According to ML-r2SCAN+rVV10, B(10-11) with an Os(10-10) overlayer (remark: this method failed a lab check) has an interfacial work of separation of 4.73 J/m2.
According to ML-r2SCAN+rVV10, BaZnOS(011) with a Ni3Si(110) overlayer, fit 3 (remark: this method failed a lab check) has an interfacial work of separation of 1.96 J/m2.
According to ML-r2SCAN+rVV10, BaHfN2(001) with a WC(10-10) overlayer, fit 2 (remark: this method failed a lab check) has an interfacial work of separation of 0.98 J/m2.
At the ML-r2SCAN+rVV10 level, Fm-3m PtSn2(110) on Fm-3m Li2Se(110) (remark: this method failed a lab check) shows an interfacial work of separation of 0.52 J/m2.
According to ML-r2SCAN+rVV10, P63mc CdS(0001)B on P-1 In4Sn3O12(001) (remark: this method failed a lab check) has an interfacial work of separation of 1.11 J/m2.
At the ML-r2SCAN+rVV10 level, cubic GeTe(110) with a Ba3GeO(010) overlayer (remark: this method failed a lab check) shows an interfacial work of separation of 1.05 J/m2.
At the ML-r2SCAN+rVV10 level, orthorhombic BaTiO3(100) with a cubic C(111) overlayer (remark: this method failed a lab check) shows an interfacial work of separation of 2.99 J/m2.
At the ML-r2SCAN+rVV10 level, GaP(110) with a LaB6(111) overlayer (remark: this method failed a lab check) shows an interfacial work of separation of 0.93 J/m2.